Estimated by a model fitted to DFT

rhombohedral Ga₂O₃(011̄2)/Rb₂PtC₂(101̄0) interface | ML-r²SCAN+rVV10 | work of separation per unit area 0.56 J m⁻²
Pt(111) on TiSi2(010) (C49 structure) | ML-r²SCAN+rVV10 (remark: this method has passed no lab check, and failed one on pairs that react) | interface separation energy 4.88 J m⁻²
C2/m Ni3Sn4(001) on Pm-3m YPd3(110) | ML-r²SCAN+rVV10 | work of separation per unit area 2.83 J m⁻²
Ta₅Si₃(110)/In(110) interface | ML-r²SCAN+rVV10 | work of separation per unit area 2.69 J m⁻²
Pm-3m HoHg(111) on Pm-3m YZn(100) | ML-r²SCAN+rVV10 | work of separation per unit area 2.53 J m⁻²
NbSb₂(001)/SiSe₂(110) interface | ML-r²SCAN+rVV10 (remark: this method failed a lab check: work of separation) | work of separation per unit area 0.85 J m⁻²
Ti₃SiC₂(0001)/K₃OI(100) interface | ML-r²SCAN+rVV10 (remark: this method failed a lab check: work of separation) | work of separation per unit area 2.38 J m⁻²
CaTiO₃(001)/Ba₂TiO₄(101̄) interface | ML-r²SCAN+rVV10 | work of separation per unit area 1.21 J m⁻²